| crystal | functional | remark | electron barrier [eV] |
|---|---|---|---|
| RhGa on Ge(111) | ML-r²SCAN with HSE06 band edges | this method failed a lab check | 0.7 |
| Cr3Ge/InAlAs2(110) interface | ML-r²SCAN with HSE06 band edges | this method failed a lab check | 0.5 |
| YB12 on ZnO(0001) | ML-r²SCAN with HSE06 band edges | this method failed a lab check | -0.7 |
| LaZn5/O-terminated diamond(100) interface | ML-r²SCAN with HSE06 band edges | this method failed a lab check | 3.8 |
| Sc5Pb3/α-Ga2O3(0001) interface | ML-r²SCAN with HSE06 band edges | this method failed a lab check | -0.1 |
| AuPb2 on diamond(110) | ML-r²SCAN with HSE06 band edges | this method failed a lab check | 3.9 |
| Ru2Si/GaN(0001) interface | ML-r²SCAN with HSE06 band edges | this method failed a lab check | 1.2 |
| Ni3Si/4H-SiC(000-1) interface | ML-r²SCAN with HSE06 band edges | this method failed a lab check | 1.2 |
| Rh3Te2/AlN(0001) interface | ML-r²SCAN with HSE06 band edges | this method failed a lab check | 2.2 |
| Ru2B3/β-Ga2O3(-201) interface | ML-r²SCAN with HSE06 band edges | this method failed a lab check | 0.1 |
| Mo3Os/SiGe(100) interface | ML-r²SCAN with HSE06 band edges | this method failed a lab check | 0.7 |
| ErAs on O-terminated diamond(111) | ML-r²SCAN with HSE06 band edges | this method failed a lab check; 4f levels left out | 4.1 |
| BaSi6/H-terminated diamond(111) interface | ML-r²SCAN with HSE06 band edges | this method failed a lab check | 3.9 |
| Mg5Ga2/BAs(001) interface | ML-r²SCAN with HSE06 band edges | this method failed a lab check | 1.2 |
| YSe/GaP(100) interface | ML-r²SCAN with HSE06 band edges | this method failed a lab check | 1.2 |
| Pt on SiGe(001) | ML-r²SCAN with HSE06 band edges | this method failed a lab check | 0.8 |